These calculated values have been blurred a little, so none is exact.

Approximate HSE predicts the (2+/+) CTL below the CBM for the V_Sc–F_O center in cubic scandium oxide (#206) (remark: the host may rearrange around F_O–v_Sc(+2); the host may rearrange around F_O–v_Sc(+1)) to be 4.9 eV.
In the approximate HSE description of the V_Si–B_Ge center in zinc-blende SiGe (compositionally ordered alloy), the (+/0) CTL below the CBM is about 1.0 eV.
Within the approximate HSE approximation, the (+/0) CTL below the CBM for the H_i–Al_Ti center in rutile titanium dioxide (remark: sensitive to the host's soft mode) takes the value about 3.06 eV.
Turning to a C_O center in low quartz (silica), the approximate HSE (-/2-) CTL below the CBM amounts to 2.06 eV.
Approximate HSE predicts the (3+/+) CTL below the CBM for the V_N–As_N center in wurtzite gallium nitride (#186) to be about 2.4 eV.
The (2+/0) CTL below the CBM obtained with approximate HSE for F on O's site next to O on N's site in Si2N2O (Cmc21) is 3.66 eV.
What does approximate HSE give for the (0/-) CTL below the CBM of Li on Zn's site next to a vacancy of Zn in wurtzite ZnO (P63mc)? about 2.03 eV.
Density functional theory with approximate HSE puts the (+/0) CTL below the CBM for the V_O–Lu_Hf center in monoclinic hafnium oxide (#14) at about 1.9 eV.
[approximate HSE] The (0/2-) CTL below the CBM for the H_i–Zn_Al center in corundum (alumina) is about 1.86 eV.
The approximate HSE (0/2-) CTL below the CBM for the H_i–Be_Al center in wurtzite aluminum nitride (#186) is 1.10 eV.
Approximate HSE predicts the (0/2-) CTL below the CBM for interstitial H next to interstitial H in monoclinic ZrO2 (P21/c) to be about 0.76 eV.
Within the approximate HSE approximation, the (-/2-) CTL below the CBM for the O_C–Mg_C center in diamond (carbon) takes the value about 1.1 eV.
For the (-/2-) CTL below the CBM for the Hf_Y–Ge_Y center in cubic yttrium oxide (#206), the approximate HSE value is about 0.44 eV.
Within the approximate HSE approximation, the (4-/7-) CTL below the CBM for the W_Hf–Ga_Hf center in HfZrO4 (HZO) (#7, compositionally ordered alloy) (remark: some electrons of Ga_Hf–W_Hf(-4) may be the host's own; some electrons of Ga_Hf–W_Hf(-7) may be the host's own; Ga_Hf–W_Hf(-7) may not be converged; the host may rearrange around Ga_Hf–W_Hf(-7); a level of Ga_Hf–W_Hf may be missing) takes the value 0.3 eV.
According to approximate HSE, the (0/-) CTL below the CBM for the V_O–Sc_Zr center in monoclinic zirconia (#14) equals about 0.97 eV.
The approximate HSE value of the (2+/+) CTL below the CBM for the Zr_Al–La_Al center in α-alumina is about 7.93 eV.
